## Co2As2PdC (Pbca, No. 61)
ML-DFT-HSE06 results
predicted band gap E_g: 0.00 eV

## I41/amd Sn(110)/Cmc21 Ge2ON2(110) stack
ML-r2SCAN+rVV10 results
remark: this method failed a lab check
work of separation (WoS): 1.38 J/m^2

## MgAlO4 (P21/c), (11-1) surface
ML-DFT-r2SCAN results
ionization energy: 6.22 eV

## BiAsO3 (Cc)
ML-r2SCAN+D4 results
static k value: 14.9

## Ta4Pd5Sn5 (I-4, No. 82)
ML-DFT-r2SCAN results
conduction-band effective mass: 0.67 m_e

## BiCdO2Br (P4mm, No. 99), N_O defect, in the growth that favours it most
ML-r2SCAN with HSE06 band edges results
remark: further charges may be stable
formation energy with the Fermi level at midgap: 2.91 eV

## Pb(111) on BeAl2O4(100) (olivine structure)
ML-r2SCAN+rVV10 results
remark: this method failed a lab check
interfacial cleavage energy: 0.90 J/m^2

## Cs3Sc2Br6Cl3 (P-3m1)
ML-r2SCAN+rVV10 results
conduction-band effective mass: 4.0 m_e

## Ca2AgS (R-3m)
ML-r2SCAN+rVV10 results
plasma frequency: 3.19 eV

## CrCo3CH3 (Pm-3m, No. 221), H hopping between interstitial positions, path: the easiest
ML-r2SCAN on a learned potential's paths results
diffusion barrier: 0.72 eV

## monolayer SnSe2 on PtTe2
ML-r2SCAN+rVV10 with HSE06 band edges results
remark: this method failed a lab check
electron barrier height: 0.15 eV

## BaZrN2 (P4/nmm), neutral N vacancy, N-rich
ML-DFT-r2SCAN results
formation energy: 3.34 eV

## P63/mmc Tb(10-10) on Fm-3m MgO(100)
ML-r2SCAN+rVV10 with HSE06 band edges results
remark: this method failed a lab check; 4f levels left out
electron barrier height: 1.89 eV

## Al2TeS2(110) surface (I41md, No. 109), from the bulk band edges
ML-DFT-HSE06 results
ionization energy: 6.09 eV

## PrMo2Al2C (Fmm2, No. 42)
ML-DFT-r2SCAN results
remark: 4f levels left out
predicted band gap E_g: 0.00 eV

## LiAg7Al8S16 (I-4, No. 82)
ML-DFT-r2SCAN results
remark: without LO-TO splitting
highest-frequency Γ mode without LO–TO splitting: 468 cm⁻¹

## Ba5Ca3Mn3Zr5O24 (P1, No. 1)
ML-r2SCAN+U results
conduction-band effective mass: 1.14 m_e

## Si/Ge0.53125Si0.46875 heterojunction on Si0.75Ge0.25(001)
ML-HSE06 + SOC results
remark: this method failed a lab check
conduction band discontinuity ΔE_c (positive if higher in Si0.46875Ge0.53125): 0.35 eV

## Rb5LaNbTlO8 (P21/m)
ML-DFT-r2SCAN results
r2SCAN electronic dielectric constant: 3.69

## I-42m Cu2ZnGeSe4(001) on Pm-3m PbTiO3(100)
ML-r2SCAN+rVV10 with HSE06 band edges results
valence band discontinuity ΔE_v (positive if higher in Cu2ZnGeSe4): 1.17 eV

## GdCaSbO (P4/nmm, No. 129)
ML-DFT-r2SCAN results
predicted band gap E_g: 0.40 eV

## In0.1875Al0.125Ga0.6875As/AlAs0.6875P0.3125 on GaAs(001)
ML-HSE06 + SOC results
remark: this method failed a lab check
conduction band discontinuity ΔE_c (positive if higher in AlAs0.6875P0.3125): 0.02 eV

## BaBr2·2H2O (C2/c, No. 15)
ML-DFT-r2SCAN results
hole effective mass: 2.28 m_e

## LiY2Mg2CuSe6 (Pm, No. 6), single Cu ↔ Li site swap, charge: 0
ML-DFT-r2SCAN results
swap energy ΔE_swap for two nearby atoms: 0.06 eV

## YAsS4 (P63), (21-31) surface, from the bulk band edges
ML-DFT-HSE06 results
ionization energy: 6.87 eV

## Ba4NaLiTc2H12 (Cc)
ML-DFT-r2SCAN results
hole effective mass: 11.5 m_e

## P4132 Mo3Al2C(110)/Aea2 Si2CN4(100)
ML-r2SCAN+rVV10 with HSE06 band edges results
remark: this method failed a lab check
electron barrier height: 3.06 eV

## Sn(100) deposited on orthorhombic perovskite-type LaScO3(100)
ML-r2SCAN+rVV10 results
remark: this method failed a lab check
interfacial cleavage energy: 0.84 J/m^2

## SrIn (I41/amd, No. 141)
ML-DFT-r2SCAN results
predicted band gap E_g: 0.00 eV

## Pmc21 InGaN2(100) [wurtzite (11-20)]/P-3m1 SnSe2(0001) stack
ML-r2SCAN+rVV10 results
remark: this method failed a lab check
work of separation (WoS): 0.52 J/m^2

## Fe–Co–C glass (52 at.% Fe, 36 at.% Co and 12 at.% C)
ML-DFT-r2SCAN results
remark: a learned potential made the glass
mass per unit volume: 7.90 g cm⁻³

## Mn5Co3 (I4/mcm, No. 140)
ML-DFT-r2SCAN results
shear elastic modulus: 79 GPa